Values estimated by a neural network for possibly hypothetical materials.

orthorhombic NbH12RuSe10O2 (space group P212121, no. 19) was studied in ML-r2SCAN+rVV10 shifted to the HSE06 gap, where its onset of direct absorption at 1 per μm equals 1.59 eV.
Within ML-r2SCAN+rVV10 shifted to the HSE06 gap, monoclinic C14H10CdP2O5 (space group P2/c, no. 13) is found to have an onset of direct absorption at 1 per μm of 4.50 eV.
orthorhombic Ba5Co4MnO14 (space group Pccn, no. 56) was studied in ML-r2SCAN+U shifted to the HSE06 gap, where its onset of direct absorption at 1 per μm equals 2.18 eV.
KNaThI6 (space group P-3) was studied in ML-r2SCAN shifted to the HSE06 gap, where its onset of direct absorption at 1 per μm equals 4.20 eV.
orthorhombic Li5Ti4Zn3N4O24 (space group Ama2, no. 40) was studied in ML-r2SCAN+U shifted to the HSE06 gap, where its onset of direct absorption at 1 per μm equals 3.27 eV.
Within ML-r2SCAN shifted to the HSE06 gap, ZrSc2Ti4Co2O15 (space group Pmn21) is found to have an onset of direct absorption at 1 per μm of 3.54 eV.
Within ML-r2SCAN+U shifted to the HSE06 gap, MgGeMnF6 (space group P-31c) is found to have an onset of direct absorption at 1 per μm of 5.36 eV.
monoclinic Co5VO6 (space group C2/m, no. 12) was studied in ML-r2SCAN+U shifted to the HSE06 gap, where its onset of direct absorption at 1 per μm equals 2.27 eV.
Within ML-r2SCAN+U shifted to the HSE06 gap, SrPt3O6 (space group P-1) is found to have an onset of direct absorption at 1 per μm of 1.26 eV.
tetragonal BaMgFe4OF11 (space group I41/a, no. 88) was studied in ML-r2SCAN+U shifted to the HSE06 gap, where its onset of direct absorption at 1 per μm equals 2.59 eV.
Ba5Sr2MgCu2S9 (space group P-1) was studied in ML-r2SCAN+rVV10 shifted to the HSE06 gap, where its onset of direct absorption at 1 per μm equals 2.87 eV.
monoclinic Li2RuCl6 (space group C2/c, no. 15) was studied in ML-r2SCAN+rVV10 shifted to the HSE06 gap, where its onset of direct absorption at 1 per μm equals 1.94 eV.
Within ML-r2SCAN+rVV10 shifted to the HSE06 gap, AuPaF6 (space group P-1) is found to have an onset of direct absorption at 1 per μm of 3.81 eV.
hexagonal Li5Cu7Si3S12 (space group P63, no. 173) was studied in ML-r2SCAN shifted to the HSE06 gap, where its onset of direct absorption at 1 per μm equals 3.24 eV.
monoclinic C17H17P3Zn (space group C2/c, no. 15) was studied in ML-r2SCAN+rVV10 shifted to the HSE06 gap, where its onset of direct absorption at 1 per μm equals 3.97 eV.
triclinic Cs2Br7Cl4 (space group P-1, no. 2) was studied in ML-r2SCAN+rVV10 shifted to the HSE06 gap, where its onset of direct absorption at 1 per μm equals 2.14 eV.
monoclinic SiMo2O8 (space group C2/m, no. 12) was studied in ML-r2SCAN+rVV10 shifted to the HSE06 gap, where its onset of direct absorption at 1 per μm equals 3.90 eV.
Within ML-r2SCAN shifted to the HSE06 gap, cubic Rb4KNp3O12 (space group Im-3m, no. 229) is found to have an onset of direct absorption at 1 per μm of 4.22 eV.
Within ML-r2SCAN shifted to the HSE06 gap, Mn2NbO3(PO4) (space group Cm) is found to have an onset of direct absorption at 1 per μm of 3.98 eV.
rhombohedral CsLaTeO (space group R3m, no. 160) was studied in ML-r2SCAN+rVV10 shifted to the HSE06 gap, where its onset of direct absorption at 1 per μm equals 2.90 eV.
Within ML-r2SCAN shifted to the HSE06 gap, Ba2NdNbO6 (space group I4/m) is found to have an onset of direct absorption at 1 per μm of 4.87 eV.
Within ML-r2SCAN+U shifted to the HSE06 gap, LiMn(CS3)F (space group P-6c2) is found to have an onset of direct absorption at 1 per μm of 3.34 eV.
Within ML-r2SCAN shifted to the HSE06 gap, trigonal Fr2Zr(VO4)2 (space group P-3m1, no. 164) is found to have an onset of direct absorption at 1 per μm of 4.86 eV.
Within ML-r2SCAN+rVV10 shifted to the HSE06 gap, monoclinic CsLiCeTe3 (space group P21/m, no. 11) is found to have an onset of direct absorption at 1 per μm of 1.54 eV.
rhombohedral LuSeF (space group R-3m, no. 166) was studied in ML-r2SCAN shifted to the HSE06 gap, where its onset of direct absorption at 1 per μm equals 3.71 eV.
Within ML-r2SCAN shifted to the HSE06 gap, triclinic Cs4Y7Mg2H4O7F11 (space group P-1, no. 2) is found to have an onset of direct absorption at 1 per μm of 6.03 eV.
Within ML-r2SCAN shifted to the HSE06 gap, K2Mg(CN)4 (space group Pccn) is found to have an onset of direct absorption at 1 per μm of 7.13 eV.
Within ML-r2SCAN+U+rVV10 shifted to the HSE06 gap, triclinic MgNi2AsO6 (space group P1, no. 1) is found to have an onset of direct absorption at 1 per μm of 2.24 eV.
triclinic C9H13Br3F (space group P-1, no. 2) was studied in ML-r2SCAN+rVV10 shifted to the HSE06 gap, where its onset of direct absorption at 1 per μm equals 4.84 eV.
Within ML-r2SCAN+rVV10 shifted to the HSE06 gap, monoclinic BaGdAgS3 (space group C2/m, no. 12) is found to have an onset of direct absorption at 1 per μm of 2.43 eV.
Within ML-r2SCAN+rVV10 shifted to the HSE06 gap, monoclinic Tl2UNp2S6 (space group C2/m, no. 12) is found to have an onset of direct absorption at 1 per μm of 1.97 eV.
Within ML-r2SCAN+rVV10 shifted to the HSE06 gap, orthorhombic Ba10P4Pb3 (space group Pca21, no. 29) is found to have an onset of direct absorption at 1 per μm of 0.72 eV.